A fitted model's guesses for known or invented materials:

crystal, space group, case, method, remark, result
Ta2Pd3Se8, "Pbam, orthorhombic", "Ta-site W (W_Ta), optimal growth conditions for forming the defect", ML-r2SCAN with HSE06 band edges, further charges may be stable, defect formation energy E^f for a mid-gap Fermi level 0.39 eV
HoZnPO, "R-3m, rhombohedral", Zn-site Cu (Cu_Zn), "an ML model of the study of a defect (r2SCAN, against HSE06's band edges)", further charges may be stable, ΔH_f of the defect at E_F = E_VBM + E_g/2 in its most favorable growth limit -0.46 eV
wurtz-stannite Cu2MgSiSe4, -, "Si-site P (P_Si), optimal growth conditions for forming the defect", ML-r2SCAN with HSE06 band edges, further charges may be stable, defect formation energy E^f for a mid-gap Fermi level 1.97 eV
CuO, "P6_3mc, hexagonal", "interstitial H atom (H_i), optimal growth conditions for forming the defect", ML-r2SCAN with HSE06 band edges, further charges may be stable, defect formation energy E^f for a mid-gap Fermi level 1.04 eV
MgCdZn2Te4, I-42m, "Al on Zn's site, in the growth that favours it most", ML-r2SCAN+rVV10 with HSE06 band edges, further charges may be stable, defect formation energy E^f for a mid-gap Fermi level 0.07 eV
Ag2ZnTiTe4, "Pc, monoclinic", "vacant Zn site (Va_Zn), optimal growth conditions for forming the defect", ML-r2SCAN with HSE06 band edges, further charges may be stable, defect formation energy E^f for a mid-gap Fermi level 0.45 eV
Er3O2F5, Pnma, interstitial S, "an ML model of the study of a defect (r2SCAN+rVV10, against HSE06's band edges)", further charges may be stable, ΔH_f of the defect at E_F = E_VBM + E_g/2 in its most favorable growth limit 4.50 eV
chalcopyrite AgInTe2, -, "vacant Ag site (Va_Ag), optimal growth conditions for forming the defect", ML-r2SCAN+rVV10 with HSE06 band edges, further charges may be stable, defect formation energy E^f for a mid-gap Fermi level 0.08 eV
ZrGeO4, I41/a, "Al on Zr's site, in the growth that favours it most", ML-r2SCAN with HSE06 band edges, further charges may be stable, defect formation energy E^f for a mid-gap Fermi level 1.75 eV
BeSiN2, P41212, interstitial Sc, "an ML model of the study of a defect (r2SCAN, against HSE06's band edges)", further charges may be stable, ΔH_f of the defect at E_F = E_VBM + E_g/2 in its most favorable growth limit 6.01 eV
Cu6Zn3Te4S12, "R3, rhombohedral", "vacant Cu site (Va_Cu), optimal growth conditions for forming the defect", ML-r2SCAN with HSE06 band edges, further charges may be stable, defect formation energy E^f for a mid-gap Fermi level 0.08 eV
Sr2CdWS6, "P2_1/c, monoclinic", "Sr-on-Cd antisite defect (Sr_Cd), optimal growth conditions for forming the defect", ML-r2SCAN with HSE06 band edges, further charges may be stable, defect formation energy E^f for a mid-gap Fermi level 0.61 eV
CdIn2GeAs4, "I-42m, tetragonal", "Ge-site Pb (Pb_Ge), optimal growth conditions for forming the defect", ML-r2SCAN+rVV10 with HSE06 band edges, further charges may be stable, defect formation energy E^f for a mid-gap Fermi level 0.98 eV
MgSiAs2, "I-42d, tetragonal", "As-site S (S_As), optimal growth conditions for forming the defect", ML-r2SCAN with HSE06 band edges, further charges may be stable, defect formation energy E^f for a mid-gap Fermi level 1.49 eV
ordered BeTe0.25S0.75, "Pmn2_1, orthorhombic", "S interstitial (S_i), optimal growth conditions for forming the defect", ML-r2SCAN+rVV10 with HSE06 band edges, further charges may be stable, defect formation energy E^f for a mid-gap Fermi level 3.67 eV
ordered Rb0.5Na0.5S2, "P4/nbm, tetragonal", "vacant Na site (Va_Na), optimal growth conditions for forming the defect", ML-r2SCAN+rVV10 with HSE06 band edges, further charges may be stable, defect formation energy E^f for a mid-gap Fermi level 0.03 eV
Cu2Al2TeS3, "C2, monoclinic", "Cu-site Mg (Mg_Cu), optimal growth conditions for forming the defect", ML-r2SCAN with HSE06 band edges, further charges may be stable, defect formation energy E^f for a mid-gap Fermi level 0.76 eV
CuAlGeS4, "I-4, tetragonal", "Cu-site Cr (Cr_Cu), optimal growth conditions for forming the defect", ML-r2SCAN with HSE06 band edges, further charges may be stable, defect formation energy E^f for a mid-gap Fermi level 1.68 eV
Bi2Mo3O12, "P2_1/c, monoclinic", interstitial Na atom (Na_i), "an ML model of the study of a defect (r2SCAN, against HSE06's band edges, with one trapped carrier's self-interaction removed)", further charges may be stable, ΔH_f of the defect at E_F = E_VBM + E_g/2 in its most favorable growth limit -0.14 eV
ordered Zn0.75Hg0.25Te, "I-42m, tetragonal", "Zn-on-Te antisite defect (Zn_Te), optimal growth conditions for forming the defect", ML-r2SCAN+rVV10 with HSE06 band edges, further charges may be stable, defect formation energy E^f for a mid-gap Fermi level 2.55 eV
CdCsPrS3, "Cmcm, No. 63", "Sb-for-Pr substitution, in the growth regime where the defect forms most readily", ML-r2SCAN with HSE06 band edges, further charges may be stable, defect formation energy E^f for a mid-gap Fermi level 0.51 eV
Sc3Al5O12, Ia-3d, "Ag on Al's site, in the growth that favours it most", ML-r2SCAN with HSE06 band edges, further charges may be stable, defect formation energy E^f for a mid-gap Fermi level 2.76 eV
Rb2Se2, "P-62m, hexagonal", "Se-site O (O_Se), optimal growth conditions for forming the defect", ML-r2SCAN+rVV10 with HSE06 band edges, further charges may be stable, defect formation energy E^f for a mid-gap Fermi level 1.23 eV
Ca2GeO4, "Pnma, orthorhombic", "Ge-on-Ca antisite defect (Ge_Ca), optimal growth conditions for forming the defect", ML-r2SCAN with HSE06 band edges, further charges may be stable, defect formation energy E^f for a mid-gap Fermi level 0.82 eV
SrZn2(AsO4)2, P21/c, "Ce on Sr's site, in the growth that favours it most", ML-r2SCAN with HSE06 band edges, further charges may be stable, defect formation energy E^f for a mid-gap Fermi level 0.59 eV
BaHf4(PS4)6, P-62c, "Ba on Hf's site, in the growth that favours it most", ML-r2SCAN with HSE06 band edges, further charges may be stable, defect formation energy E^f for a mid-gap Fermi level 2.32 eV
Na4AgPPdS6, "P-1, triclinic", "S-site N (N_S), optimal growth conditions for forming the defect", ML-r2SCAN+rVV10 with HSE06 band edges, further charges may be stable, defect formation energy E^f for a mid-gap Fermi level 2.95 eV
SiSe2, "Ibam, orthorhombic", Si-site As (As_Si), "an ML model of the study of a defect (r2SCAN+rVV10, against HSE06's band edges)", further charges may be stable, ΔH_f of the defect at E_F = E_VBM + E_g/2 in its most favorable growth limit 1.01 eV
LaAuS2, "Pbcm, orthorhombic", Au-site Sr (Sr_Au), "an ML model of the study of a defect (r2SCAN, against HSE06's band edges)", further charges may be stable, ΔH_f of the defect at E_F = E_VBM + E_g/2 in its most favorable growth limit 1.85 eV
BaNd2S4, I-42d, F on S's site, "an ML model of the study of a defect (r2SCAN+rVV10, against HSE06's band edges)", further charges may be stable, ΔH_f of the defect at E_F = E_VBM + E_g/2 in its most favorable growth limit -0.25 eV
Cs2PbNp2Se6, "C2/m, monoclinic", "Pb-site Ni (Ni_Pb), optimal growth conditions for forming the defect", ML-r2SCAN+rVV10 with HSE06 band edges, further charges may be stable, defect formation energy E^f for a mid-gap Fermi level 0.98 eV
GaAs3S4, "P1, triclinic", "S-site P (P_S), optimal growth conditions for forming the defect", ML-r2SCAN+rVV10 with HSE06 band edges, further charges may be stable, defect formation energy E^f for a mid-gap Fermi level 1.11 eV